formula & functional & remark & electron barrier [eV] \\
\hline
Pnma HfSi(210) on I41/a HfGeO4(001) & ML-r2SCAN+rVV10 with HSE06 band edges & this method failed a lab check & 1.58 \\
TmIn$_{3}$(100) on a LiAlGe(110) substrate & ML-r2SCAN+rVV10 with HSE06 band edges & this method failed a lab check; 4f levels left out & 0.19 \\
Hf$_{3}$Ge$_{2}$(110) on a BaSe(100) substrate, coincidence cell 2 & ML-r2SCAN+rVV10 with HSE06 band edges & this method failed a lab check & 0.16 \\
ZrRu(100) on a Cu$_{2}$ZnSnSe$_{4}$(001) substrate & ML-r2SCAN+rVV10 with HSE06 band edges & this method failed a lab check & 0.07 \\
Au(111) on a hexagonal GaN(11-20) substrate & ML-r2SCAN+rVV10 with HSE06 band edges & this method failed a lab check & 1.31 \\
WB(001) on a RuSi(100) substrate & ML-r2SCAN+rVV10 with HSE06 band edges & this method failed a lab check & 0.35 \\
I4/mcm Hf2Si(001) on P2/c InNbO4(010) & ML-r2SCAN+rVV10 with HSE06 band edges & this method failed a lab check & 0.66 \\
Pb(100) on a BeAl$_{2}$O$_{4}$(101) substrate & ML-r2SCAN+rVV10 with HSE06 band edges & this method failed a lab check & 4.16 \\
ZrTe$_{3}$(10-1) on a La$_{2}$Si$_{2}$O$_{7}$(011) substrate & ML-r2SCAN+rVV10 with HSE06 band edges & this method failed a lab check & 5.04 \\
Cr$_{2}$AlC(0001) on a WSe$_{2}$(0001) substrate & ML-r2SCAN+rVV10 with HSE06 band edges & this method failed a lab check & 0.57 \\
HfSiS(001) on a Ca$_{3}$AsN(100) substrate & ML-r2SCAN+rVV10 with HSE06 band edges & this method failed a lab check & 1.78 \\
Mo(111) on a TlF$_{3}$(010) substrate & ML-r2SCAN+rVV10 with HSE06 band edges & this method failed a lab check & -0.70 \\
Pm-3m TiRu(100) on P-3m1 Ba3MgNb2O9(01-11) & ML-r2SCAN+rVV10 with HSE06 band edges & this method failed a lab check & 0.53 \\
Nb(110) on a CuInO$_{2}$(11-20) substrate, coincidence cell 2 & ML-r2SCAN+rVV10 with HSE06 band edges & this method failed a lab check & 0.14 \\
Mo(100) on a MgSiAs$_{2}$(110) substrate & ML-r2SCAN+rVV10 with HSE06 band edges & this method failed a lab check & 0.80 \\
P-6m2 MoP(10-11) on I-4 Cu2ZnGeTe4(001) & ML-r2SCAN+rVV10 with HSE06 band edges & this method failed a lab check & 0.10 \\
Fm-3m LaBi(100) on P42/mnm SnO2(100) & ML-r2SCAN+rVV10 with HSE06 band edges & this method failed a lab check & -0.47 \\
Fm-3m NdS(100) on P-1 Te3SeO8(001) & ML-r2SCAN+rVV10 with HSE06 band edges & this method failed a lab check; 4f levels left out & 0.65 \\
R-3m Sb(0001) on I4/mmm Ca4As2O(001) & ML-r2SCAN+rVV10 with HSE06 band edges & this method failed a lab check & 1.25 \\
TiSi(001) on a tetragonal HfO$_{2}$(100) substrate & ML-r2SCAN+rVV10 with HSE06 band edges & this method failed a lab check & 1.99 \\
monoclinic MoO$_{2}$(010) on a NaF(100) substrate & ML-r2SCAN+rVV10 with HSE06 band edges & this method failed a lab check & 5.51 \\
Ti$_{2}$GaN(0001) on a Ge$_{2}$Sb$_{2}$Te$_{5}$(0001) substrate & ML-r2SCAN+rVV10 with HSE06 band edges & this method failed a lab check & -0.10 \\
Fd-3m YIr2(100) on P-3m1 Sm2O2S(01-11) & ML-r2SCAN+rVV10 with HSE06 band edges & this method failed a lab check; 4f levels left out & 1.25 \\
PdCu$_{3}$(111) on a cubic CdS(110) substrate & ML-r2SCAN+rVV10 with HSE06 band edges & this method failed a lab check & 0.19 \\
Ir$_{2}$P(100) on a tetragonal GeO$_{2}$(100) substrate & ML-r2SCAN+rVV10 with HSE06 band edges & this method failed a lab check & 0.45 \\
MnGa(001) on a ScAuSn(110) substrate & ML-r2SCAN+rVV10 with HSE06 band edges & this method failed a lab check & 0.23 \\
CuAl(001) on an AlF$_{3}$(0001) substrate & ML-r2SCAN+rVV10 with HSE06 band edges & this method failed a lab check & 3.23 \\
Au(100) on a Ba$_{4}$Sb$_{2}$O(001) substrate & ML-r2SCAN+rVV10 with HSE06 band edges & this method failed a lab check & 0.34 \\
ScAl$_{3}$(110) on a Li$_{2}$CN$_{2}$(101) substrate & ML-r2SCAN+rVV10 with HSE06 band edges & this method failed a lab check & 1.51 \\
P63/mmc Zr(10-11) on Pmc21 InGaN2(010) [wurtzite (10-10)] & ML-r2SCAN+rVV10 with HSE06 band edges & this method failed a lab check & -0.13 \\
V$_{2}$C(010) on an In$_{4}$Se$_{3}$(010) substrate & ML-r2SCAN+rVV10 with HSE06 band edges & this method failed a lab check & 0.04 \\
NbAs(001) on a LaGaO$_{3}$(001) substrate, coincidence cell 2 & ML-r2SCAN+rVV10 with HSE06 band edges & this method failed a lab check & 1.73 \\